| Formula | Symmetry | Functional | Predicted electronic band gap [eV] |
|---|---|---|---|
| Ca2SnSrTe4 | #25 | ML-DFT-HSE06 | 1.22 |